Predictions of a model fitted to DFT for real and hypothetical materials (not simulated directly)

compound & symmetry & system & theory & remark & result \\
\hline
CuBa$_{4}$AsS$_{3}$ & P6$_{3}$/mmc, hexagonal & - & ML-r2SCAN+rVV10 & - & hole effective mass 0.6 m₀ \\
Sr2SeSi & Amm2 & - & ML-r2SCAN meta-GGA & - & G-modulus 28 GPa \\
K2S3 & Cmc21 & (110) surface, from the bulk band edges & ML-HSE06 hybrid DFT & - & valence band maximum below the vacuum level 4.5 eV \\
HfTi2Pt4Sb4 & I-42m & - & ML-r2SCAN meta-GGA & without LO-TO splitting & maximum zone-center phonon frequency (no LO-TO splitting) 258 1/cm \\
Bi on amorphous SiO2 & - & - & ML-r2SCAN meta-GGA & a learned potential made the glass & unrelaxed work of adhesion 0.0 J/m² \\
amorphous Ta41Hf40Ti19 oxide & - & - & ML-r2SCAN+rVV10 & a learned potential made the glass & mass density (ρ) 7.8 g/cc \\
RuCoSc & P4$_{1}$22, tetragonal & - & ML-r2SCAN meta-GGA & - & G-modulus 51 GPa \\
amorphous Te$_{0.4}$La$_{0.4}$Nb$_{0.15}$Hf$_{0.05}$O$_{1.875}$ & - & - & ML-r2SCAN+rVV10 & a learned potential made the glass & Young modulus 58 GPa \\
bilayer of MgGeO$_{3}$(H$_{2}$O) & - & - & ML-r2SCAN+rVV10 & this method failed a lab check & separation energy per unit area 0.43 J/m² \\
P42/mnm GeO2(100) on P-3m1 Nd2O2S(01-11) & - & - & ML-r2SCAN+rVV10 with HSE06 band edges & 4f levels left out & E$_{v}$(GeO$_{2}$) - E$_{v}$(Nd$_{2}$O$_{2}$S) -2.5 eV \\
Zn$_{2}$Ba$_{3}$O$_{5}$ & Cmce, orthorhombic & - & ML-HSE06 hybrid DFT & - & high-frequency dielectric constant 3.9 \\
Ti$_{5}$Zr$_{2}$Hf$_{12}$C$_{3}$N$_{18}$ & C2/m, monoclinic & - & ML-r2SCAN meta-GGA & - & G-modulus 185 GPa \\